compound, theory, remark, result
MgAl₂Se₄(0001)/TiO₂(100) (P4₂/mnm) heterojunction, ML-r2SCAN+rVV10 with HSE06 band edges, -, valence band offset ΔEv (positive if lower in TiO₂) 2.64 eV
NaCl(100)/TiCoSb(110) heterojunction, ML-r2SCAN+rVV10 with HSE06 band edges, -, valence band offset ΔEv (positive if lower in TiCoSb) -4.65 eV
NaHF₂(011̄2)/AgAlS₂(101) heterojunction, ML-r2SCAN+rVV10 with HSE06 band edges, -, valence band offset ΔEv (positive if lower in AgAlS₂) -4.75 eV
ZnSe(110)/tetragonal GeO₂(110) heterojunction, ML-r2SCAN+rVV10 with HSE06 band edges, -, valence band offset ΔEv (positive if lower in GeO₂) 2.72 eV
CoF₂(100)/CaF₂(111) heterojunction, ML-r2SCAN+rVV10 with HSE06 band edges, -, valence band offset ΔEv (positive if lower in CaF₂) 2.62 eV
"F-43m NbFeSb(100) on P4mm BaTiO3(100), fit 2", ML-r2SCAN+rVV10 with HSE06 band edges, -, valence band offset ΔEv (positive if lower in BaTiO₃) 2.48 eV
Cmcm NaAlF4(010) on I-42d MgGeP2(110), ML-r2SCAN+rVV10 with HSE06 band edges, -, valence band offset ΔEv (positive if lower in MgGeP₂) -4.83 eV
Fm-3m NaI(100) on P-4m2 AlInAs2(100) [zincblende (110)], ML-r2SCAN+rVV10 with HSE06 band edges, -, valence band offset ΔEv (positive if lower in AlInAs₂) -1.71 eV
"Xe(111)/BeS(111)A heterojunction, lattice match 4", ML-r2SCAN+rVV10 with HSE06 band edges, -, valence band offset ΔEv (positive if lower in BeS) -1.77 eV
"YScO₃(110)/MoSe₂(0001) heterojunction, lattice match 2", ML-r2SCAN+rVV10 with HSE06 band edges, -, valence band offset ΔEv (positive if lower in MoSe₂) -0.93 eV
C-type Pr₂O₃(110)/MgTiO₃(0001) heterojunction, ML-r2SCAN+rVV10 with HSE06 band edges, 4f levels left out, valence band offset ΔEv (positive if lower in MgTiO₃) 1.04 eV
KF(100)/GaSe(0001) (P6₃/mmc) heterojunction, ML-r2SCAN+rVV10 with HSE06 band edges, -, valence band offset ΔEv (positive if lower in GaSe) -2.51 eV
Fm-3m Mg2Si(110) on Aea2 Si2CN4(100), ML-r2SCAN+rVV10 with HSE06 band edges, -, valence band offset ΔEv (positive if lower in Si₂CN₄) 2.76 eV
"F-43m ScAuSn(110) on P-1 HfZrO4(001) [baddeleyite (001)], fit 2", ML-r2SCAN+rVV10 with HSE06 band edges, -, valence band offset ΔEv (positive if lower in HfZrO₄) 4.38 eV
AlAs(110)/Si₂CN₄(100) heterojunction, ML-r2SCAN+rVV10 with HSE06 band edges, -, valence band offset ΔEv (positive if lower in Si₂CN₄) 1.60 eV
CuBSe₂(110)/BaNiF₆(101̄0) heterojunction, ML-r2SCAN+rVV10 with HSE06 band edges, -, valence band offset ΔEv (positive if lower in BaNiF₆) 3.13 eV